## AlP–AlxGa1−xAs (x = 0.125) heterointerface, strained to GaAs (001)
ML-HSE06+SOC results
remark: this method failed a lab check
VBO (AlP − Al0.125Ga0.875As): -0.9 eV

## In0.1875Al0.75Ga0.0625N/In0.0625Al0.9375N on Al0.1875Ga0.8125N(10−10)
ML-HSE06+SOC results
remark: this method failed a lab check
VBO (In0.1875Al0.75Ga0.0625N − In0.0625Al0.9375N): 0.3 eV

## AlP1−xSbx (x = 0.9375)–InxAl1−xAs (x = 0.1875) heterointerface, strained to InP (001)
ML-HSE06+SOC results
remark: this method failed a lab check
VBO (AlP0.0625Sb0.9375 − In0.1875Al0.8125As): 0.8 eV

## Si1−xGex (x = 0.875)–ZnxCd1−xS (x = 0.375) heterointerface, strained to Si0.03125Ge0.96875 (001)
ML-HSE06+SOC results
remark: this method failed a lab check
VBO (Si0.125Ge0.875 − Zn0.375Cd0.625S): 1.9 eV

## Sn/AlAs0.125P0.875 on GaAs(001)
ML-HSE06+SOC results
remark: this method failed a lab check
VBO (Sn − AlAs0.125P0.875): 1.5 eV

## InxGa1−xAs (x = 0.8125)–HgxZn1−xSe (x = 0.5) heterointerface, strained to In0.25Al0.75As (001)
ML-HSE06+SOC results
remark: this method failed a lab check
VBO (In0.8125Ga0.1875As − Hg0.5Zn0.5Se): 0.6 eV

## InxGa1−xAs (x = 0.5)–InxAl1−xAs (x = 0.9375) heterointerface, strained to GaSb (110)
ML-HSE06+SOC results
remark: this method failed a lab check
VBO (In0.5Ga0.5As − In0.9375Al0.0625As): 0.1 eV

## GaAs–MgSe1−xTex (x = 0.3125) heterointerface, strained to InAs (001)
ML-HSE06+SOC results
remark: this method failed a lab check
VBO (GaAs − MgSe0.6875Te0.3125): 1.4 eV

## ZnS0.25Se0.4375Te0.3125–AlP heterointerface, strained to GaAs (001)
ML-HSE06+SOC results
remark: this method failed a lab check
VBO (ZnS0.25Se0.4375Te0.3125 − AlP): 0.4 eV

## AlxGa1−xAs (x = 0.5)–In0.3125Al0.6875As0.25P0.75 heterointerface, strained to GaAs (001)
ML-HSE06+SOC results
remark: this method failed a lab check
VBO (Al0.5Ga0.5As − In0.3125Al0.6875As0.25P0.75): 0.4 eV

## GaAs/Si0.71875Ge0.28125 on AlAs0.5P0.5(110)
ML-HSE06+SOC results
remark: this method failed a lab check
VBO (GaAs − Si0.71875Ge0.28125): 0.1 eV

## Al0.0625Ga0.9375As0.5P0.375Sb0.125–ZnS0.5Se0.25Te0.25 heterointerface, strained to GaAs (001)
ML-HSE06+SOC results
remark: this method failed a lab check
VBO (Al0.0625Ga0.9375As0.5P0.375Sb0.125 − ZnS0.5Se0.25Te0.25): 0.7 eV

## MgS1−xSex (x = 0.75)–In0.5Al0.25Ga0.25P heterointerface, strained to GaAs (001)
ML-HSE06+SOC results
remark: this method failed a lab check
VBO (MgS0.25Se0.75 − In0.5Al0.25Ga0.25P): -1.3 eV

## Hg0.25Zn0.25Mg0.5Se–In0.25Al0.75As0.75Sb0.25 heterointerface, strained to GaAs0.3125Sb0.6875 (110)
ML-HSE06+SOC results
remark: this method failed a lab check
VBO (Hg0.25Zn0.25Mg0.5Se − In0.25Al0.75As0.75Sb0.25): -1.1 eV

## InxAl1−xP (x = 0.6875)–Ge heterointerface, strained to GaAs (001)
ML-HSE06+SOC results
remark: this method failed a lab check
VBO (In0.6875Al0.3125P − Ge): -1.1 eV

## GaAs1−xPx (x = 0.625)–Al0.125Ga0.875As0.8125Sb0.1875 heterointerface, strained to InP (001)
ML-HSE06+SOC results
remark: this method failed a lab check
VBO (GaAs0.375P0.625 − Al0.125Ga0.875As0.8125Sb0.1875): -0.2 eV

## InxGa1−xAs (x = 0.125)–Ge heterointerface, strained to In0.25Al0.75As (001)
ML-HSE06+SOC results
remark: this method failed a lab check
VBO (In0.125Ga0.875As − Ge): -0.6 eV

## In0.3125Al0.6875As0.5625P0.4375–ZnSe heterointerface, strained to GaAs (001)
ML-HSE06+SOC results
remark: this method failed a lab check
VBO (In0.3125Al0.6875As0.5625P0.4375 − ZnSe): 0.5 eV

## InxAl1−xSb (x = 0.1875)–InAs0.25P0.5625Sb0.1875 heterointerface, strained to GaSb (001)
ML-HSE06+SOC results
remark: this method failed a lab check
VBO (In0.1875Al0.8125Sb − InAs0.25P0.5625Sb0.1875): 0.3 eV

## CdxMg1−xS (x = 0.9375)–In0.4375Al0.5625As0.375P0.625 heterointerface, strained to In0.75Ga0.25P (001)
ML-HSE06+SOC results
remark: this method failed a lab check
VBO (Cd0.9375Mg0.0625S − In0.4375Al0.5625As0.375P0.625): -1.0 eV

## In0.9375Al0.0625As0.875Sb0.125–AlP1−xSbx (x = 0.875) heterointerface, strained to GaSb (110)
ML-HSE06+SOC results
remark: this method failed a lab check
VBO (In0.9375Al0.0625As0.875Sb0.125 − AlP0.125Sb0.875): 0.0 eV

## ZnxCd1−xSe (x = 0.1875)–Hg0.5Cd0.25Mg0.25Se heterointerface, strained to In0.375Al0.625As (001)
ML-HSE06+SOC results
remark: this method failed a lab check
VBO (Zn0.1875Cd0.8125Se − Hg0.5Cd0.25Mg0.25Se): -0.1 eV

## ZnSe–Al0.1875Ga0.8125As0.9375Sb0.0625 heterointerface, strained to GaAs (001)
ML-HSE06+SOC results
remark: this method failed a lab check
VBO (ZnSe − Al0.1875Ga0.8125As0.9375Sb0.0625): -0.9 eV

## InAs–In0.1875Al0.8125As0.75Sb0.25 heterointerface, strained to AlAs0.875Sb0.125 (001)
ML-HSE06+SOC results
remark: this method failed a lab check
VBO (InAs − In0.1875Al0.8125As0.75Sb0.25): 0.3 eV

## GaSb–In0.875Al0.125As0.75Sb0.25 heterointerface, strained to Al0.75Ga0.25As (001)
ML-HSE06+SOC results
remark: this method failed a lab check
VBO (GaSb − In0.875Al0.125As0.75Sb0.25): 0.5 eV

## In0.25Al0.125Ga0.625As–InxAl1−xAs (x = 0.3125) heterointerface, strained to GaAs (001)
ML-HSE06+SOC results
remark: this method failed a lab check
VBO (In0.25Al0.125Ga0.625As − In0.3125Al0.6875As): 0.3 eV

## AlP–GaAs1−xPx (x = 0.875) heterointerface, strained to GaAs (001)
ML-HSE06+SOC results
remark: this method failed a lab check
VBO (AlP − GaAs0.125P0.875): -0.7 eV

## MgxZn1−xO (x = 0.1875)–In0.3125Al0.5625Ga0.125N heterointerface, strained to GaN (0001)
ML-HSE06+SOC results
remark: this method failed a lab check
VBO (Mg0.1875Zn0.8125O − In0.3125Al0.5625Ga0.125N): -0.1 eV

## Ge–Si1−xGex (x = 0.6875) heterointerface, strained to InP (001)
ML-HSE06+SOC results
remark: this method failed a lab check
VBO (Ge − Si0.3125Ge0.6875): 0.2 eV

## Si1−xGex (x = 0.28125)–Si1−xGex (x = 0.0625) heterointerface, strained to Si0.75Ge0.25 (001)
ML-HSE06+SOC results
remark: this method failed a lab check
VBO (Si0.71875Ge0.28125 − Si0.9375Ge0.0625): 0.1 eV

## In0.1875Al0.8125As0.625P0.375–In0.5Al0.375Ga0.125As0.9375P0.0625 heterointerface, strained to Zn0.625Cd0.375Se (001)
ML-HSE06+SOC results
remark: this method failed a lab check
VBO (In0.1875Al0.8125As0.625P0.375 − In0.5Al0.375Ga0.125As0.9375P0.0625): -0.3 eV

## HgxCd1−xS (x = 0.4375)–In0.1875Al0.8125As0.5625Sb0.4375 heterointerface, strained to In0.5Al0.5As (001)
ML-HSE06+SOC results
remark: this method failed a lab check
VBO (Hg0.4375Cd0.5625S − In0.1875Al0.8125As0.5625Sb0.4375): -1.1 eV